Rough figures, taken from calculations and perturbed at random

Within approximate HSE06, N on O's site in ferroelectric orthorhombic HfO2 is found to have a thermodynamic charge transition level (+3/+2) from the valence band of 1.74 eV.
Substitutional N on the O site as a nearest neighbour of substitutional Zr on the Al site in corundum (Al2O3) was studied in approximate HSE06, where its fixed-charge binding energy (q = -2) equals -0.42 eV.
Within approximate HSE06, a complex of P substituting for Ge and N substituting for O at nearest-neighbour separation in alpha-quartz GeO2 (space group P3121) is found to have a binding energy of the 0 complex of 1.21 eV.
B at a Si site next to substitutional Ga on the Si sublattice in 4H-SiC (space group P63mc) was studied in approximate HSE06, where its energy lowering upon pairing, B_Si(0) + Ga_Si(0) → B_Si–Ga_Si(0) equals 0.82 eV.
Within approximate HSE06, Nb at a site normally held by Ti immediately neighbouring one Y atom in place of a host Ti atom in anatase TiO2 is found to have an energy released by the reaction Nb_Ti(+1) + Y_Ti(-1) → Nb_Ti–Y_Ti(0) of 0.02 eV.
N on Se's site next to interstitial H in bulk 2H-WSe2 was studied in approximate HSE06, where its binding energy of the pair in charge state 0 equals 2.24 eV.
Within approximate HSE06, interstitial H with Ga occupying one Zn site as its nearest neighbour in wurtzite ZnO is found to have a neutral binding energy of -0.69 eV.
Within approximate r2SCAN, C_i with charge +4 in Sc2O3 (bixbyite) is found to have an energy barrier for diffusion (excluding formation) (in all three dimensions) of 2.18 eV.